Neural-network predictions for materials that may not exist (not first-principles results)

Task: estimate the ML-HSE06 result for melt-quenched amorphous LaAlSiOx (La:Al:Si = 42:35:23) (remark: a learned potential made the glass).
Answer: estimated gap with tail states 5.46 eV

Task: estimate the ML-r2SCAN with HSE06 band edges result for PtSb on Si(110), with segregated Pt (remark: this method failed a lab check).
Answer: electron barrier 0.74 eV

Task: estimate the ML-HSE06 result for KO12P3Sn2 in R-3.
Answer: estimated band gap 5.74 eV

Q: What does ML-r²SCAN give for Mg4PtRh2 in R-3m?
A: The bulk modulus is 101 GPa.

Q: What does ML-r²SCAN give for melt-quenched amorphous InSnHfZnOx (In:Sn:Hf:Zn = 43:31:19:7) (remark: a learned potential made the glass)?
A: The static dielectric constant is 16.3.

Q: What does ML-r²SCAN give for Ta dissolved in W at 750 K?
A: The free energy of segregation to grain boundaries is -0.20 eV.

Task: estimate the ML-r2SCAN and r2SCAN+rVV10 result for kesterite-type Cu2MgS4Sn.
Answer: electronic permittivity 8.1

Task: estimate the ML-r2SCAN+rVV10 result for P4/nmm SmSF(001) covered by I4_1/a HfGeO4(001) (remark: this method failed a lab check).
Answer: work of separation 0.96 J/m²

Task: estimate the ML-r²SCAN result for Sr2Nd2Ti2Co2Sb2O17 in C2/c.
Answer: electronic permittivity by r2SCAN 5.70

Q: What does ML-r2SCAN with HSE06 band edges give for a vacancy on the In sublattice (v_{In}) in In3O6V in Ia-3 (remark: further charges may be stable)?
A: The transition level above valence band (+1/0) is 0.78 eV.

Task: estimate the ML-r2SCAN+rVV10 with HSE06 band edges result for a Pd(111) contact to monolayer MoTe2 (remark: this method failed a lab check).
Answer: electron barrier 0.87 eV

Task: estimate the ML model of a dielectric-dependent hybrid+SOC result for La0.5Y0.5ScO3/LaScO3 on a (001) AgNbO3 substrate (remark: this method failed a lab check).
Answer: electron barrier from the first layer into the second -0.09 eV

Q: What does an ML model of the study of a defect (r2SCAN, against HSE06's band edges, with one trapped carrier's self-interaction removed) give for interstitial H in Cs2SiS3 in C2/m (remark: further charges may be stable)?
A: The defect's formation energy in mid-gap, under the growth that favours it is 1.64 eV.

Q: What does ML-RPBE give for a (001)-oriented Pd2SmZn2 surface in I4/mmm?
A: The adsorption energy of C by RPBE is 2.94 eV.

Q: What does ML-r2SCAN+D3 give for amorphous Te8S92 (remark: a learned potential made the glass)?
A: The estimated gap without tail states is 2.14 eV.

Task: estimate the ML-HSE06 result for ordered Hf0.4Zr0.6Si0.5Ge0.5 in Amm2.
Answer: estimated band gap 0.00 eV